Machine-learning estimates, not calculations

ML-estimated r2SCAN+rVV10 run on ThNi₂(101̄1)/LuRh₂(110) interface finished: work of separation = 3.6 J/m²
ML-estimated r2SCAN+rVV10 run on Mg₂NF(101)/LaNbO₄(010) interface finished: work of separation = 0.95 J/m²
ML-estimated r2SCAN+rVV10 run on Ca₄As₂O(001)/AgScO₂(011̄2) interface finished: work of separation = 1.07 J/m²
ML-estimated r2SCAN+rVV10 run on Ta₂C(101̄0)/LiPd(101̄0) interface finished: work of separation = 4.24 J/m²
ML-estimated r2SCAN+rVV10 run on MgTe₂(100)/Zn₃Mo₂O₉(102̄) interface finished: work of separation = 0.58 J/m²
ML-estimated r2SCAN+rVV10 run on hexagonal Co(101̄0)/Zr₃Al₃C₅(0001) interface finished: work of separation = 3.29 J/m²
ML-estimated r2SCAN+rVV10 run on P21/c MoO2(100) on Pm-3m ZrRh3(110) finished: work of separation = 2.25 J/m²
ML-estimated r2SCAN+rVV10 run on SrMoO₄(001)/TiO₂(112) [I4₁/amd] interface finished: work of separation = 1.3 J/m²
ML-estimated r2SCAN+rVV10 run on Ta(110) bonded to SnO₂(100) (rutile structure) (remark: this method failed a lab check: a work of adhesion's change between two substrates) finished: work of separation = 4.62 J/m²
ML-estimated r2SCAN+rVV10 run on Fd-3m YIr2(111) on P63/mmc ZrNi3(0001) finished: work of separation = 4.29 J/m²
ML-estimated r2SCAN+rVV10 run on V₂GaC(0001)/YPt₂(110) interface finished: work of separation = 4.15 J/m²
ML-estimated r2SCAN+rVV10 run on HfSi(001)/ZrSe₂(0001) interface (remark: this method failed a lab check: work of separation) finished: work of separation = 0.97 J/m²
ML-estimated r2SCAN+rVV10 run on HoMg(100)/CuRhO₂(011̄2) interface (remark: this method failed a lab check: work of separation) finished: work of separation = 3.84 J/m²
ML-estimated r2SCAN+rVV10 run on ZrSi₂(001)/SiO₂(100) [I4̄2d] interface (remark: this method failed a lab check: work of separation) finished: work of separation = 1.84 J/m²
ML-estimated r2SCAN+rVV10 run on Pt₃Ge₂(100)/Hf₅Te₄(100) interface finished: work of separation = 1.75 J/m²
ML-estimated r2SCAN+rVV10 run on Pt(110)/Zr₂InN(0001) interface finished: work of separation = 6.07 J/m²
ML-estimated r2SCAN+rVV10 run on GeS(100)/AlTaO₄(010) interface finished: work of separation = 0.48 J/m²
ML-estimated r2SCAN+rVV10 run on TmIn₃(100)/BaF₂(110) interface (remark: this method failed a lab check: work of separation) finished: work of separation = 0.7 J/m²
ML-estimated r2SCAN+rVV10 run on P63mc ZnO(0001)A on R-3m YOF(0001) finished: work of separation = 1.02 J/m²
ML-estimated r2SCAN+rVV10 run on Ti₃AlN(110)/BiFeO₃(112̄0) interface (remark: this method failed a lab check: work of separation) finished: work of separation = 4.72 J/m²
ML-estimated r2SCAN+rVV10 run on Pnma Cr3C(011) on Cmc21 Bi2GeO5(110) (remark: this method failed a lab check: work of separation) finished: work of separation = 2.54 J/m²
ML-estimated r2SCAN+rVV10 run on Im-3m Nb(110) on P63/mmc Ti(10-11) finished: work of separation = 4.25 J/m²
ML-estimated r2SCAN+rVV10 run on P21/m PbTi3O7(001) on F-43m GaP(111)B finished: work of separation = 1.22 J/m²
ML-estimated r2SCAN+rVV10 run on Ta(100)/InAs(110) interface (remark: this method failed a lab check: work of separation) finished: work of separation = 2.86 J/m²
ML-estimated r2SCAN+rVV10 run on Cmcm Pd3Te2(110) on P-421m BaS3(100) (remark: this method failed a lab check: work of separation) finished: work of separation = 0.9 J/m²
ML-estimated r2SCAN+rVV10 run on BaSnF₆(112̄0)/Fe₂O₃(0001) interface finished: work of separation = 0.49 J/m²
ML-estimated r2SCAN+rVV10 run on Mo(110)/PrPt₂(110) interface finished: work of separation = 3.81 J/m²
ML-estimated r2SCAN+rVV10 run on YPt₂(110)/LaTaO₄(100) interface (remark: this method failed a lab check: work of separation) finished: work of separation = 1.5 J/m²
ML-estimated r2SCAN+rVV10 run on GeS(100)/RuGa₂(010) interface finished: work of separation = 1.18 J/m²
ML-estimated r2SCAN+rVV10 run on C2/c Pd5B2(100) on Pnma ZrGe(010) finished: work of separation = 3.16 J/m²
ML-estimated r2SCAN+rVV10 run on SiTe₂(0001)/Ni₃N(0001) interface finished: work of separation = 2.56 J/m²
ML-estimated r2SCAN+rVV10 run on P-3m1 HfS2(0001) on R-3m Bi2GeTe4(0001) finished: work of separation = 0.22 J/m²